compound & symmetry & theory & 550 nm reflectance [%] \\
\hline
Mg8Mo7Ru14Rh2W & Cm & ML-r2SCAN & 61.6 \\
Pd$_9$AgSb$_2$ & No. 123 & ML-r2SCAN & 64.1 \\
TiRuSi & No. 189 & ML-r2SCAN & 55.6 \\
Zr$_2$NiZn & No. 123 & ML-r2SCAN & 50.2 \\